Surrogate-model predictions

Task: estimate the estimated HSE06 result for Cd on Ge's site next to Zn on Ge's site in α-quartz GeO2 [P3121] (remark: shallow levels aren't counted).
Answer: (0/-) CTL above the VBM 2.22 eV